Within ML-r2SCAN meta-GGA, monoclinic Fe2Mg5Pd7Pt4 [No. 12] is found to have a formation energy of -0.6 eV atom⁻¹. Within ML-r2SCAN meta-GGA, H-terminated diamond (100) contacted by dimolybdenum carbide is found to have an interface energy of 3.2 J/m². tetragonal H7KLi2Mg2 [No. 139] was studied in ML-HSE06 hybrid DFT, where its estimated band gap equals 4.4 eV. The Cu_Si + Si_Cu antisite pair in monoclinic Cu5P7Si2 [No. 9] (charge: 0) was studied in ML-r2SCAN meta-GGA, where its antisite pair formation energy (nearby sites) equals 1.5 eV.